| Compound | Symmetry | System | Method | Remark | Result |
|---|---|---|---|---|---|
| amorphous tungsten magnesium oxide (Mg/(W+Mg) = 0.43) | - | - | ML-r2SCAN+rVV10 | a learned potential made the glass | dens. 5.40 g/cm^3 |
| a-Te-In-Sn (13 at.% In and 3 at.% Sn, balance Te) | - | - | ML-r2SCAN+rVV10 | a learned potential made the glass | elastic modulus 21.4 GPa |
| tetragonal Rb2HgO2(116) slab | I4/mmm | - | ML-r2SCAN+U | - | ionization potential 3.69 eV |
| tetragonal CuGaS2(110)/cubic SiC2N4(111) heterojunction | - | - | ML-r2SCAN+rVV10 with HSE06 band edges | - | valence band offset Ev(film) − Ev(substrate) 1.50 eV |
| monoclinic LaNiTeO6 | C2/c | - | ML-r2SCAN meta-GGA | without LO-TO splitting | top zone-centre optical mode 719 cm-1 |
| amorphous silicon yttrium tantalum oxide (Y/(Si+Y+Ta) = 0.26, Ta/(Si+Y+Ta) = 0.26) | - | - | ML-r2SCAN meta-GGA | a learned potential made the glass | formation energy per atom (ΔEf) -3.15 eV per atom |
| tetragonal La3SbN | P4/mbm | - | ML-r2SCAN+rVV10 | - | estimated energy band gap 0.00 eV |
| amorphous SiO2–HfO2 dielectric stack incorporating a layer of Pa–Cs–O with cation fractions of 75% Pa and 25% Cs | - | - | ML-r2SCAN meta-GGA | a learned potential made the glass; this method failed a lab check; the HfO2 is largely crystalline | threshold-voltage change (ΔVTH) -0.568 V |
| interface between Sr(111) and HfSiO4(101) | - | - | ML-r2SCAN+rVV10 with HSE06 band edges | - | barrier height ΦBn 2.13 eV |
| orthorhombic FrGdZnSe3 | Cmcm | - | ML-r2SCAN meta-GGA | - | r2SCAN electronic dielectric constant 5.11 |
| FeTa2S6 | Cm | - | ML-r2SCAN meta-GGA | - | r2SCAN electronic dielectric constant 11.5 |
| orthorhombic Ba3WN4 | Pbca | - | ML-r2SCAN meta-GGA | - | ε(0) 15.2 |
| cubic KU2O6 | Fm-3m | - | ML-HSE06 hybrid DFT | - | ε_inf 4.52 |
| orthorhombic Ni2Fe3S3 | Cmcm | - | ML-r2SCAN meta-GGA | - | E_form -0.33 eV per atom |
| amorphous SiO2/HfO2 with an oxide layer of 50% Po and 50% Ta | - | - | ML-r2SCAN meta-GGA | a learned potential made the glass; this method failed a lab check; the HfO2 is largely crystalline | threshold-voltage change (ΔVTH) -0.803 V |
| LaNO4 | R-3m | temperature: 300 | ML-r2SCAN meta-GGA | - | direction-averaged phonon thermal conductivity of the isotopically pure crystal at room temperature from the Boltzmann transport equation with r2SCAN 2.71 W/(m K) |
| monoclinic Cs3Ga2As3 | P21/m | - | ML-HSE06 hybrid DFT | - | estimated energy band gap 1.60 eV |
| tetragonal TaSbB(114) slab | I-4m2 | - | ML-r2SCAN meta-GGA | - | E_surf 0.98 J m⁻² |
| single-layer α-In2Se3 (octahedral In down) contacted by Pd(111) | - | - | ML-r2SCAN+rVV10 with HSE06 band edges | this method failed a lab check | barrier height ΦBn -0.20 eV |
| trigonal MgO2H2(0001)/spinel MgSc2S4(100) heterojunction | - | - | ML-r2SCAN+rVV10 with HSE06 band edges | - | valence band offset Ev(film) − Ev(substrate) 0.69 eV |
| interface between CuAu(101) and Hf-ended SrHfO3(101) | - | - | ML-r2SCAN+rVV10 | this method failed a lab check | interface separation energy 1.19 J m⁻² |
| RaAlBiSe15S | C2 | - | ML-r2SCAN+rVV10 | - | conduction-band effective mass 0.75 m0 |
| tetragonal Mg2Pd8Sb | P4/mmm | - | ML-r2SCAN meta-GGA | - | free-carrier plasma frequency 4.33 eV |
| monolayer SnSe on VTe2 | - | - | ML-r2SCAN+rVV10 | - | unrelaxed work of separation W_sep 0.37 J m⁻² |